# ML estimates for real and hypothetical materials

Calculations on Y3RhS6 (yttrium rhodium sulfide) (space group R-3, rhombohedral) with ML-r2SCAN meta-GGA yield a hole effective mass of 2.05 mₑ.
Calculations on YTiB4 (yttrium titanium boride) (space group R-3, rhombohedral) with ML-PBEsol + spin-orbit coupling yield a ρ(300 K) of 11.7 μΩ cm.
Calculations on niobium oxyphosphate (space group P2/c, monoclinic) with ML-HSE06 hybrid DFT yield a predicted band gap E_g of 4.36 eV.
Calculations on thallium gallium diselenide (space group P41212, tetragonal) with ML-r²SCAN+rVV10 yield a predicted band gap E_g of 1.69 eV.
With ML-r2SCAN meta-GGA, we obtain for RbY3Te4 (rubidium yttrium telluride) (space group P63/mmc, hexagonal) a ΔE_f of -1.62 eV atom⁻¹.
With ML-r²SCAN+rVV10, we obtain for face-centered cubic Ag(110) on top of cubic PbSe(111) (remark: this method failed a lab check) a work of separation (WoS) of 0.91 J m⁻².
With ML-HSE06 hybrid DFT, we obtain for C6H18Si2Te (space group C2/c, monoclinic) a predicted band gap E_g of 4.60 eV.
Calculations on a (3 1 -2) slab of KGa(SeO4)2 (space group C2/m, monoclinic) (from the bulk band edges) with ML-HSE06 hybrid DFT yield an ionization potential (IP) of 9.35 eV.
Calculations on the (112) surface of InAl4As5 (space group I-4m2) with ML-r²SCAN+rVV10 yield an ionization potential (IP) of 5.56 eV.
Calculations on glassy (SiO2)0.659(GeO2)0.242(P2O5)0.06(B2O3)0.038 with ML-r²SCAN+rVV10 (remark: a learned potential made the glass) yield a density (d) of 2.58 g/cc.
Calculations on a (0 0 1) slab of InPd4 intermetallic (space group R-3m, rhombohedral) with an ML model of the study of adsorption in HSE06 (starting from r²SCAN's structures) yield a HSE06 ΔE_ads(O) of 1.71 eV.
With ML-RPBE, we obtain for the (210) surface of LiPdIn2 (space group Fm-3m) a ΔE_H (RPBE) of 0.19 eV.
With ML-HSE06 hybrid DFT, we obtain for N on Se's site in Zr3Sn2Se8 (space group C2/m) (remark: further charges may be stable) an acceptor ionization energy (0/-) of 0.00 eV.
With ML-r2SCAN meta-GGA, we obtain for a (0 0 1) slab of Fe3Pd intermetallic (space group P4/mmm, tetragonal) a surface formation energy of 1.91 J m⁻².
Calculations on a (0 0 1) slab of Cu3Co4Nb6O24 (copper cobalt niobium oxide) (space group P-1, triclinic) with ML-r²SCAN+U yield an ionization potential (IP) of 6.99 eV.
Calculations on the Pt3Sn(111)/SnS monolayer junction with ML-r²SCAN+rVV10 yield a work per unit area to rigidly separate the interface of 1.67 J m⁻².
Calculations on β-RbNdMo2O8 with ML-r2SCAN meta-GGA yield an average electron effective mass of 3.3 mₑ.
Calculations on LaInO3 (space group Pna21) with ML-G0W0 with spin-orbit coupling yield a predicted band gap E_g of 4.37 eV.
With ML-r2SCAN meta-GGA, we obtain for ScAgIn2 (space group I4/mmm) a K_0 of 75 GPa.
Calculations on v_{H} in C28H16Pt2FeN12 (space group P-1, triclinic) with ML-r²SCAN+rVV10 with HSE06 band edges (remark: further charges may be stable) yield an acceptor ionization energy (0/-) of 1.75 eV.
Calculations on v_{Ga}^0 in Ti2GaCo intermetallic (space group R3, rhombohedral) (at the Ga-rich extreme) with ML-r2SCAN meta-GGA yield a formation enthalpy of 2.54 eV.
Calculations on Cs3KTh2Br8Cl4 (space group P42/mnm) with ML-r²SCAN+rVV10 yield a ΔE_f of -2.20 eV atom⁻¹.
Calculations on the Ta2Se/PdSe2 monolayer junction with ML-r²SCAN+rVV10 with HSE06 band edges (remark: this method failed a lab check) yield a Schottky barrier to the conduction band of 0.60 eV.
With ML-r2SCAN meta-GGA, we obtain for Be5Au on GaN(0001) a γ_int of -0.71 J m⁻².